ML-r2SCAN meta-GGA gives paired Te-on-La and La-on-Te antisites in lanthanum ditelluride (LaTe2) [P-3m1] (charge: 0) an energy cost of swapping two nearby atoms of 2.93 eV.

ML-r2SCAN+rVV10 gives paired As-on-Ba and Ba-on-As antisites in Ba2BiAs2 [Immm] (charge: 0) an energy cost of swapping two nearby atoms of 3.50 eV.

ML-r2SCAN meta-GGA predicts that paired Cu-on-Pt and Pt-on-Cu antisites in Sr3Y2Cu2PtO10 [C2/m] (charge: 0) has an energy cost of swapping two nearby atoms of 1.27 eV.

ML-r2SCAN meta-GGA predicts that paired Hf-on-Bi and Bi-on-Hf antisites in HfZrBiAs [P-3m1] (charge: 0) has an energy cost of swapping two nearby atoms of 4.09 eV.

ML-r2SCAN meta-GGA predicts that paired Mg-on-La and La-on-Mg antisites in LaYMg2 [P-3m1] (charge: 0) has an energy cost of swapping two nearby atoms of 0.62 eV.

ML-r2SCAN meta-GGA predicts that paired Rh-on-Cu and Cu-on-Rh antisites in Eu2CuRhO6 [P2_1/c] (charge: 0) has an energy cost of swapping two nearby atoms of 0.39 eV.

ML-r2SCAN meta-GGA predicts that paired Ta-on-Se and Se-on-Ta antisites in CsTa2Se4 [P-6m2] (charge: 0) has an energy cost of swapping two nearby atoms of 7.05 eV.

ML-r2SCAN meta-GGA predicts that paired C-on-Ba and Ba-on-C antisites in Ba2IrAuC [P4/mmm] (charge: 0) has an energy cost of swapping two nearby atoms of 6.28 eV.

ML-r2SCAN meta-GGA gives paired Fe-on-Ga and Ga-on-Fe antisites in Fe5Ga [Cmmm] (charge: 0) an energy cost of swapping two nearby atoms of 0.02 eV.

ML-r2SCAN meta-GGA predicts that paired C-on-Rh and Rh-on-C antisites in YRhC4 [Pbam] (charge: 0) has an energy cost of swapping two nearby atoms of 3.76 eV.

ML-r2SCAN meta-GGA gives paired Au-on-Ge and Ge-on-Au antisites in ZrAuGe2 [P4/mmm] (charge: 0) an energy cost of swapping two nearby atoms of 0.38 eV.

ML-r2SCAN+U predicts that paired V-on-Mo and Mo-on-V antisites in V5Mo3O20 [P1] (charge: 0) has an energy cost of swapping two nearby atoms of -0.19 eV.